# Learned estimates of DFT results for known or invented materials

- amorphous Ga0.6Lu0.4O1.5 on GaSb: ML-r2SCAN with hybrid band edges (remark: a learned potential made the glass; this method failed a lab check) conduction-edge offset (Ga₀.₆Lu₀.₄O₁.₅ relative to GaSb) 0.98 eV
- amorphous Zr0.7Nb0.3O2.15 on InAs: ML-r2SCAN with hybrid band edges (remark: a learned potential made the glass; this method failed a lab check) conduction-edge offset (Zr₀.₇Nb₀.₃O₂.₁₅ relative to InAs) 2.42 eV
- a-Ge₂Sc₂O₇ gate dielectric on Si: ML-r2SCAN with hybrid band edges (remark: a learned potential made the glass; this method failed a lab check) conduction-edge offset (Ge₂Sc₂O₇ relative to Si) 1.07 eV
- a-Nb₂Ti₂O₉ gate dielectric on GaAs: ML-r2SCAN with hybrid band edges (remark: a learned potential made the glass; this method failed a lab check) conduction-edge offset (Nb₂Ti₂O₉ relative to GaAs) 0.58 eV
- amorphous LuPrO3 on AlGaAs2: ML-r2SCAN with hybrid band edges (remark: a learned potential made the glass; this method failed a lab check; 4f levels left out) conduction-edge offset (LuPrO₃ relative to AlGaAs₂) 1.20 eV
- a-HoO₁.₂₉N₀.₁₄ gate dielectric on GaAs: ML-r2SCAN with hybrid band edges (remark: a learned potential made the glass; this method failed a lab check; 4f levels left out) conduction-edge offset (Ho₁O₁.₂₉N₀.₁₄ relative to GaAs) 1.62 eV
- a-YO₁.₀₉N₀.₂₇ gate dielectric on monolayer WSe₂: ML-r2SCAN with hybrid band edges (remark: a learned potential made the glass; this method failed a lab check) conduction-edge offset (Y₁O₁.₀₉N₀.₂₇ relative to WSe₂) 2.38 eV
- amorphous Zr0.6Hf0.4O1.45N0.36 on InSb: ML-r2SCAN with hybrid band edges (remark: a learned potential made the glass; this method failed a lab check) conduction-edge offset (Zr₀.₆Hf₀.₄O₁.₄₅N₀.₃₆ relative to InSb) 2.41 eV